## BiMgBaF (No. 129), Ba-site Nd, in the growth that favours it most
ML-r2SCAN+rVV10 with HSE06 band edges results
remark: further charges may be stable
formation energy (E<sub>F</sub> = E<sub>g</sub>/2): 0.47 eV

## GaGeTe<sub>3</sub> (No. 162), interstitial Mg atom
an ML model of the study of a defect (r2SCAN+rVV10, against HSE06's band edges) results
remark: further charges may be stable
mid-gap defect formation energy in the most favourable chemical-potential limit: 0.63 eV

## Mg<sub>2</sub>Si (No. 225), Mg-site Fe, in the growth that favours it most
ML-r2SCAN with HSE06 band edges results
remark: further charges may be stable
formation energy (E<sub>F</sub> = E<sub>g</sub>/2): 1.49 eV

## CaMgSe<sub>2</sub> (No. 26), vacancy on the Se sublattice, in the growth that favours it most
ML-r2SCAN+rVV10 with HSE06 band edges results
remark: further charges may be stable
formation energy (E<sub>F</sub> = E<sub>g</sub>/2): 0.92 eV

## SnAl<sub>4</sub>O<sub>7</sub> (No. 31), Al-site Ti, in the growth that favours it most
ML-r2SCAN with HSE06 band edges results
remark: further charges may be stable
formation energy (E<sub>F</sub> = E<sub>g</sub>/2): 0.61 eV

## YBiO<sub>3</sub> (No. 161), interstitial Bi
an ML model of the study of a defect (r2SCAN, against HSE06's band edges) results
remark: further charges may be stable
mid-gap defect formation energy in the most favourable chemical-potential limit: 3.96 eV

## ZnCd<sub>2</sub>MgS<sub>4</sub> (No. 82), vacancy on the Cd sublattice, in the growth that favours it most
ML-r2SCAN+rVV10 with HSE06 band edges results
remark: further charges may be stable
formation energy (E<sub>F</sub> = E<sub>g</sub>/2): 2.09 eV

## GaAs (F-43m), Mn on Ga's site
an ML model of the study of a defect (r2SCAN+rVV10, against HSE06's band edges) results
remark: further charges may be stable
mid-gap defect formation energy in the most favourable chemical-potential limit: 0.41 eV

## AlAgS<sub>2</sub> (No. 33), vacancy on the Ag sublattice, in the growth that favours it most
ML-r2SCAN with HSE06 band edges results
remark: further charges may be stable
formation energy (E<sub>F</sub> = E<sub>g</sub>/2): -0.08 eV

## Ga<sub>4</sub>HgSb<sub>4</sub>Se (No. 160), Sb-site N, in the growth that favours it most
ML-r2SCAN+rVV10 with HSE06 band edges results
remark: further charges may be stable
formation energy (E<sub>F</sub> = E<sub>g</sub>/2): 2.37 eV

## Ga<sub>3</sub>AsS<sub>3</sub> (No. 25), vacancy on the As sublattice, in the growth that favours it most
ML-r2SCAN with HSE06 band edges results
remark: further charges may be stable
formation energy (E<sub>F</sub> = E<sub>g</sub>/2): 2.26 eV

## Pd<sub>3</sub>Rb<sub>2</sub>Se<sub>4</sub> (No. 70), Se-site F, in the growth that favours it most
ML-r2SCAN+rVV10 with HSE06 band edges results
remark: further charges may be stable
formation energy (E<sub>F</sub> = E<sub>g</sub>/2): 2.07 eV

## Sn3GeSe4 (Pm), S on Se's site, in the growth that favours it most
ML-r2SCAN+rVV10 with HSE06 band edges results
remark: further charges may be stable
formation energy (E<sub>F</sub> = E<sub>g</sub>/2): 0.09 eV

## Ga<sub>3</sub>LaSrO<sub>7</sub> (No. 35), Ga-site Si, in the growth that favours it most
ML-r2SCAN with HSE06 band edges results
remark: further charges may be stable
formation energy (E<sub>F</sub> = E<sub>g</sub>/2): -0.95 eV

## ZnCdGe<sub>2</sub>P<sub>4</sub> (No. 82), Zn-site Ga, in the growth that favours it most
ML-r2SCAN with HSE06 band edges results
remark: further charges may be stable
formation energy (E<sub>F</sub> = E<sub>g</sub>/2): 0.27 eV

## Lu<sub>3</sub>BiO<sub>6</sub> (No. 14), interstitial O, in the growth that favours it most
ML-r2SCAN with HSE06 band edges results
remark: further charges may be stable
formation energy (E<sub>F</sub> = E<sub>g</sub>/2): -0.19 eV

## TiAlLaBaO<sub>6</sub> (No. 131), interstitial Li atom
an ML model of the study of a defect (r2SCAN, against HSE06's band edges, with one trapped carrier's self-interaction removed) results
remark: further charges may be stable
mid-gap defect formation energy in the most favourable chemical-potential limit: 0.84 eV

## Al<sub>7</sub>YN<sub>8</sub> (No. 8), interstitial H atom, in the growth that favours it most
ML-r2SCAN with HSE06 band edges results
remark: further charges may be stable
formation energy (E<sub>F</sub> = E<sub>g</sub>/2): 1.02 eV

## Sn<sub>3</sub>O<sub>4</sub>F<sub>4</sub> (No. 115), interstitial H atom
an ML model of the study of a defect (r2SCAN+rVV10, against HSE06's band edges) results
remark: further charges may be stable
mid-gap defect formation energy in the most favourable chemical-potential limit: -0.58 eV

## NbO(AsO4) (P4/n), Se on As's site, in the growth that favours it most
ML-r2SCAN with HSE06 band edges results
remark: further charges may be stable
formation energy (E<sub>F</sub> = E<sub>g</sub>/2): 0.08 eV

## CdZnSi2P4 (I-4), S on P's site, in the growth that favours it most
ML-r2SCAN with HSE06 band edges results
remark: further charges may be stable
formation energy (E<sub>F</sub> = E<sub>g</sub>/2): 0.74 eV

## Sr2YbSbO6 (P21/c), interstitial Sb, in the growth that favours it most
ML-r2SCAN with HSE06 band edges results
remark: further charges may be stable
formation energy (E<sub>F</sub> = E<sub>g</sub>/2): 4.73 eV

## ZnCd<sub>3</sub>Se<sub>4</sub> (No. 215), Cd-site Li, in the growth that favours it most
ML-r2SCAN+rVV10 with HSE06 band edges results
remark: further charges may be stable
formation energy (E<sub>F</sub> = E<sub>g</sub>/2): 0.29 eV

## YOCl (No. 59), vacancy on the Cl sublattice, in the growth that favours it most
ML-r2SCAN+rVV10 with HSE06 band edges results
remark: further charges may be stable
formation energy (E<sub>F</sub> = E<sub>g</sub>/2): -0.41 eV